Within ML-DFT (r2SCAN), trigonal Au2 Ba4 Ga6 Pd1 Te5 in P-3m1 is found to have a mass density of 6.5 g/cc.
orthorhombic Cu1 Ga1 Ti14 in Cmmm was studied in ML-DFT (r2SCAN), where its mass density equals 5.0 g/cc.
Within ML-DFT (r2SCAN), tetragonal Al1 Ga1 Ta1 Ti5 in I4 is found to have a mass density of 6.4 g/cc.
cubic O6 Pb1 W2 in Fm-3m was studied in ML-DFT (r2SCAN), where its mass density equals 10 g/cc.